Machine-learning estimates, not calculations

surrogate HSE06 gives Sn substituting for C paired with a vacant C site in 4H-SiC a binding energy (positive if they attract) (Sn_C(0) + v_C(0) → Sn_C–v_C(0)) of 2.41 eV.

ML-predicted HSE06 predicts that Li on Hf's site next to W on Hf's site in monoclinic HfO2 has a binding energy, neutral complex from neutral partners of 4.53 eV.